Rough figures, taken from calculations and perturbed at random

1. monoclinic HfO2 (P21/c), Y substituting for Hf next to S substituting for O (Y_Hf–S_O): approximate HSE (remark: a level of S_O–Y_Hf may be missing) transition level ε(1-/1+) measured from the VBM 2.33 eV